Estimates, from a fitted model

compound | ML-estimated ΔH_f [eV/atom]
Ag1 Os1 is 0.44
Ga5 Mg1 Mn4 is -0.22
Cs6 Hf2 Se7 is -1.55
Br6 Fe1 Sb1 is -0.63
Ag8 Se6 Si1 is -0.23
Ge3 O6 Sb2 is -1.50
Fe2 In1 Mn1 is 0.02
Rb3NaPrCl7 is -2.40
Ga5 H1 O8 is -2.13
Au3 F27 Li1 Sb1 Se3 is -1.67
BrF (bromine(I) fluoride) is -0.58
Cs2 I6 La1 Na1 is -1.74
NI3 is 0.35
Ga3As is -0.14
CsAs3 is -0.32
P13 Si1 is -0.08